Estimates for ideal, clean interfaces

P-3m1 SrMg2Sb2(0001) on P63mc CdBr2(0001) [4H polytype]
functional: estimated r2SCAN+rVV10
work of interfacial separation: 0.3 J/m^2

Pt₂Ge₃(100)/SrBiO₃(011) interface
functional: estimated r2SCAN+rVV10
remark: this method failed a lab check: work of separation
work of interfacial separation: 1.6 J/m^2

Ru(0001) bonded to ZrO2-ended cubic perovskite-structured BaZrO₃(001)
functional: estimated r2SCAN+rVV10
remark: this method failed a lab check: a work of adhesion's change between two substrates
work of separation (WoS): 1.4 J/m^2

Fd-3m Ge(110) on R-3m SmSI(0001)
functional: estimated r2SCAN+rVV10
work of interfacial separation: 0.2 J/m^2

P63/mmc Ta2GaC(0001) on P6/mmm ZrB2(0001)
functional: estimated r2SCAN+rVV10
work of interfacial separation: 7.8 J/m^2

P63/mmc Zr2InN(0001) on Fm-3m Li2O(111)
functional: estimated r2SCAN+rVV10
remark: this method failed a lab check: work of separation
work of interfacial separation: 1.2 J/m^2

Y₃TaO₇(110)/Cd₂GeAs₄(100) interface
functional: estimated r2SCAN+rVV10
work of interfacial separation: 0.9 J/m^2

Fm-3m NaCl(100) on P63/mmc MgMoN2(10-12)
functional: estimated r2SCAN+rVV10
work of interfacial separation: 0.4 J/m^2

Ta₂GaC(0001)/RuO₂(101) interface
functional: estimated r2SCAN+rVV10
work of interfacial separation: 5.1 J/m^2

P42/mnm RuIn3(001) on Immm K2PtS2(001)
functional: estimated r2SCAN+rVV10
work of interfacial separation: 0.8 J/m^2

GdAlO₃(100)/Si₂N₂O(110) interface
functional: estimated r2SCAN+rVV10
work of interfacial separation: 2.3 J/m^2

Pt₅Se₄(001)/NiAl(110) interface
functional: estimated r2SCAN+rVV10
work of interfacial separation: 1.8 J/m^2

Dy(0001)/NiSi(111) interface
functional: estimated r2SCAN+rVV10
work of interfacial separation: 3.8 J/m^2

Ni₃Sn₄(201̄)/Ti₂AlC(0001) interface
functional: estimated r2SCAN+rVV10
work of interfacial separation: 3.7 J/m^2

Pm-3m NdB6(111) on Fm-3m Ag(111)
functional: estimated r2SCAN+rVV10
work of interfacial separation: 1.6 J/m^2

Zr₅Ge₃(101̄0)/Hf₃AlN(001) interface
functional: estimated r2SCAN+rVV10
work of interfacial separation: 3.1 J/m^2

CaMg₂Bi₂(0001)/Mg₂PN₃(100) interface
functional: estimated r2SCAN+rVV10
work of interfacial separation: 0.9 J/m^2

Sc₂C(011̄1)/Pt(100) interface
functional: estimated r2SCAN+rVV10
work of interfacial separation: 4.6 J/m^2

P63/mcm Nb5N6(10-10) on I4/mmm In(110)
functional: estimated r2SCAN+rVV10
work of interfacial separation: 2.1 J/m^2

RuAl(110)/SnTe(110) interface
functional: estimated r2SCAN+rVV10
remark: this method failed a lab check: work of separation
work of interfacial separation: 2 J/m^2

KF(100)/rhombohedral LaAlO₃(011̄2) interface
functional: estimated r2SCAN+rVV10
work of interfacial separation: 0.7 J/m^2

I-4 Ti3Ge(110) on Cmcm TlI(010)
functional: estimated r2SCAN+rVV10
remark: this method failed a lab check: work of separation
work of interfacial separation: 0.9 J/m^2

Ti(0001)/HfW₂(111) interface
functional: estimated r2SCAN+rVV10
work of interfacial separation: 5.8 J/m^2

Y₃Ge₅(011)/Pt(100) interface
functional: estimated r2SCAN+rVV10
work of interfacial separation: 4.2 J/m^2

Pd(110)/TiSi₂(001) (Fddd) interface
functional: estimated r2SCAN+rVV10
work of interfacial separation: 4.2 J/m^2

Fm-3m YSe(100) on Pm-3m Ti3AlC(100)
functional: estimated r2SCAN+rVV10
work of interfacial separation: 2.3 J/m^2

Fm-3m YH2(111) on R-3m HgIn(01-12)
functional: estimated r2SCAN+rVV10
work of interfacial separation: 1.3 J/m^2

Pm-3m ScPt3(100) on Fm-3m AgBr(100)
functional: estimated r2SCAN+rVV10
remark: this method failed a lab check: work of separation
work of interfacial separation: 1.6 J/m^2

MgCl₂(0001)/Cs₂GeF₆(111) interface
functional: estimated r2SCAN+rVV10
work of interfacial separation: 0.2 J/m^2

BaPd(010)/InP(110) interface
functional: estimated r2SCAN+rVV10
remark: this method failed a lab check: work of separation
work of interfacial separation: 1.1 J/m^2

CoSi(110)/TmTl(110) interface
functional: estimated r2SCAN+rVV10
work of interfacial separation: 2.6 J/m^2

Pnnm Ti2Se(110) on P21/m MoTe2(001)
functional: estimated r2SCAN+rVV10
work of interfacial separation: 1.9 J/m^2